A fitted model's guesses for materials that may not exist (not calculations):

formula  space group  functional  mh [m_e]
triclinic O8SnTiZr2  P1  ML-r2SCAN  3.4
C4H20B6N2O14  P-1  ML-r2SCAN+rVV10  17.9
hexagonal Ba7Bi2GeO14  P63/mmc  ML-r2SCAN  4.1
monoclinic F6HgRb3  P21/c  ML-r2SCAN  16.5
monoclinic Cl2Ge8H10N6Zn  C2/c  ML-r2SCAN+rVV10  2.98
monoclinic Cl9Co3F3Na2Tl4  Cc  ML-r2SCAN+U  7.2
triclinic H6Na2O6Pd  P-1  ML-r2SCAN+rVV10  6.4
Ba2SrMgSe4  P2/m  ML-r2SCAN+rVV10  0.87
orthorhombic CoO6Si2Sn  Pna21  ML-r2SCAN+U  7.4
orthorhombic CoF8Li2Ru  Cmmm  ML-r2SCAN  14.0
orthorhombic AgMnO4Os  Imma  ML-r2SCAN+U  1.79
orthorhombic Cl10GdK4Sb  Pnn2  ML-r2SCAN+rVV10  5.0
orthorhombic FSbSe  Pnma  ML-r2SCAN+rVV10  0.86
tetragonal BaInKO4Zn  I-4  ML-r2SCAN  1.97
rhombohedral KNO8P2  R3m  ML-r2SCAN  5.1
triclinic B4Cu3F24In4V  P1  ML-r2SCAN  17.1